crystal & method & remark & work of separation per unit area [J/m^2] \\
\hline
Fm-3m Rb2Se(111) on P-62m NaO(10-10) & ML-r2SCAN+rVV10 & this method failed a lab check & 0.53 \\